{"formula": "PtTaP₂", "sg": "Cmcm, No. 63", "xc": "ML-r²SCAN", "unscreened intraband plasma energy [eV]": 3.91}
{"formula": "LaIn9Ag2", "sg": "I41/amd", "xc": "ML-r²SCAN", "unscreened intraband plasma energy [eV]": 4.27}
{"formula": "SrCaMg2AlIn", "sg": "Pmmm", "xc": "ML-r²SCAN", "unscreened intraband plasma energy [eV]": 3.82}
{"formula": "Ba2Pt2Ni", "sg": "Immm", "xc": "ML-r²SCAN", "unscreened intraband plasma energy [eV]": 2.67}
{"formula": "Mn₂₀CaBa₃O₃₂", "sg": "P4/m, No. 83", "xc": "ML-r²SCAN", "unscreened intraband plasma energy [eV]": 1.31}
{"formula": "WPd₂Ir₁₂Zn", "sg": "Pnma, No. 62", "xc": "ML-r²SCAN", "unscreened intraband plasma energy [eV]": 4.30}
{"formula": "Pt₂YB₂C", "sg": "I4/mmm, No. 139", "xc": "ML-r²SCAN", "unscreened intraband plasma energy [eV]": 5.19}
{"formula": "Bi₂Y₇CaSe₆", "sg": "Fm-3m, No. 225", "xc": "ML-r2SCAN+rVV10", "unscreened intraband plasma energy [eV]": 3.54}
{"formula": "InZn₂Ca₃", "sg": "Cmmm, No. 65", "xc": "ML-r²SCAN", "unscreened intraband plasma energy [eV]": 5.60}
{"formula": "Al2NiN2", "sg": "P-4", "xc": "ML-r²SCAN", "unscreened intraband plasma energy [eV]": 1.29}
{"formula": "Ba3PdC4", "sg": "C2/m", "xc": "ML-r²SCAN", "unscreened intraband plasma energy [eV]": 2.57}
{"formula": "LiTiSnP₂Pt", "sg": "Amm2, No. 38", "xc": "ML-r²SCAN", "unscreened intraband plasma energy [eV]": 3.57}
{"formula": "Y₄Cu₆B₈Mo₈O₁₃", "sg": "P-6m2, No. 187", "xc": "ML-r²SCAN", "unscreened intraband plasma energy [eV]": 2.33}
{"formula": "La4PaCu4B2Pd5", "sg": "Cm", "xc": "ML-r²SCAN", "unscreened intraband plasma energy [eV]": 2.55}
{"formula": "InRu₃V₂", "sg": "P4/mmm, No. 123", "xc": "ML-r²SCAN", "unscreened intraband plasma energy [eV]": 3.36}
{"formula": "Sn₄Au₃ZnMg₂", "sg": "P-4m2, No. 115", "xc": "ML-r²SCAN", "unscreened intraband plasma energy [eV]": 5.16}
{"formula": "Fe₂Ca", "sg": "Fd-3m, No. 227", "xc": "ML-r²SCAN", "unscreened intraband plasma energy [eV]": 3.52}
{"formula": "Hf5Cu2Ag", "sg": "I4/mcm", "xc": "ML-r²SCAN", "unscreened intraband plasma energy [eV]": 2.23}
{"formula": "Pd₂Sn₂Ni₂SrBa", "sg": "I4/mmm, No. 139", "xc": "ML-r²SCAN", "unscreened intraband plasma energy [eV]": 4.32}
{"formula": "Ir₃O", "sg": "P-3, No. 147", "xc": "ML-r²SCAN", "unscreened intraband plasma energy [eV]": 4.01}
{"formula": "Zr5AlPd3", "sg": "P63/mcm", "xc": "ML-r²SCAN", "unscreened intraband plasma energy [eV]": 2.57}
{"formula": "Al₅SnRu₄", "sg": "P4/mmm, No. 123", "xc": "ML-r²SCAN", "unscreened intraband plasma energy [eV]": 5.30}
{"formula": "Sr2RuPtIn4", "sg": "Amm2", "xc": "ML-r²SCAN", "unscreened intraband plasma energy [eV]": 3.78}
{"formula": "Ce₂Zn₂GaFe", "sg": "P3m1, No. 156", "xc": "ML-r²SCAN", "unscreened intraband plasma energy [eV]": 1.70}
{"formula": "Au₅Pt₄NiHf₁₂", "sg": "R-3m, No. 166", "xc": "ML-r²SCAN", "unscreened intraband plasma energy [eV]": 2.53}
{"formula": "Pd₆Ti₅Mg", "sg": "Immm, No. 71", "xc": "ML-r²SCAN", "unscreened intraband plasma energy [eV]": 3.08}
{"formula": "Ag₂Pd₂Gd₃", "sg": "Cmmm, No. 65", "xc": "ML-r²SCAN", "unscreened intraband plasma energy [eV]": 3.69}
{"formula": "NiV₃Mn₂Te₉", "sg": "Imm2, No. 44", "xc": "ML-r2SCAN+rVV10", "unscreened intraband plasma energy [eV]": 1.53}
{"formula": "AlIrV₆", "sg": "Pm-3, No. 200", "xc": "ML-r²SCAN", "unscreened intraband plasma energy [eV]": 3.10}
{"formula": "Ni₂RhCo₂Y₂B₄", "sg": "Fmmm, No. 69", "xc": "ML-r²SCAN", "unscreened intraband plasma energy [eV]": 3.29}
{"formula": "Al₂Pt₉Pd", "sg": "P4/mmm, No. 123", "xc": "ML-r²SCAN", "unscreened intraband plasma energy [eV]": 4.47}
{"formula": "Ag₅Cu₃", "sg": "P4mm, No. 99", "xc": "ML-r²SCAN", "unscreened intraband plasma energy [eV]": 8.67}